Estimates, from a fitted model

# ML-estimated band gap E_g [electron-volts]; ML-estimated rigidity modulus [gigapascals]; ML-estimated bulk modulus [gigapascals]; ML-estimated average volume per atom [Å³]
CrH3Na3P is 1.78, 15, 22, 15.62
TlScP1.94Nb0.06S7 is 2.21, 12, 22, 24.1
Ag3HS5Sr2 is 1.92, 19, 45, 21.0
Sb1.5Al0.5S0.015 is 0.69, 23, 45, 28.2
CN4Zr2 is 3.11, 35, 150, 12.65
OsP4Si4 is 1.78, 90, 130, 16.57
AsBrMnSe2 is 1.83, 15, 29, 24.9
CLu6Na6O26Se4 is 4.66, 37, 80, 13.23
Bi2MgO4 is 2.84, 33, 59, 15.33
Ge0.76Sn0.24O2 is 4.23, 120, 230, 10.04
As2Cs2S6Sn is 2.05, 11, 19, 28.9
Cs1.9Rb0.1Hg6S7 (P42nm) is 1.60, 14, 36, 27.6
Al1.974Ni0.026O3 is 6.88, 160, 250, 8.58
PrZn2.9Mg0.1P3 is 0.54, 43, 72, 20.1
BaNbO2N0.8Cl0.2 is 2.08, 72, 120, 15.13
K4Hg0.95Mg0.05Se4HTe0.5 is 1.83, 8, 18, 30.4
Rb0.9K0.1CuO2 is 1.62, 14, 33, 19.12
Ca2MgO8V2 (P21/c) is 3.31, 47, 90, 12.50
Mg0.4Zn0.6O (P63mc) is 4.14, 48, 130, 11.83
As2Br6C9Hg4 is 2.80, 6.3, 14, 23.8
O10SrTi3Y2 (C222) is 3.30, 90, 160, 12.03
C0.95N0.05 is 1.81, 90, 120, 9.03
PbSe3Sn is 0.66, 18, 36, 26.7
BBrO is 6.35, 9, 12, 21.0
Li0.13Zn0.87Si1.2Ga0.8N3 is 4.33, 110, 200, 10.74
ClIO6Pd is 1.89, 11, 20, 15.28
Li0.51Zn0.49Ge1.9Ga0.1N3 is 3.44, 90, 150, 11.57
VSb0.6Bi0.4O4 is 1.99, 65, 110, 11.93
LaMgO3 is 4.71, 79, 140, 12.16
MgP2Sr2 is 1.89, 29, 47, 26.8
NaSmGa4S8 is 3.03, 22, 44, 22.0
Sr2Sb2Se5 is 1.22, 19, 38, 28.6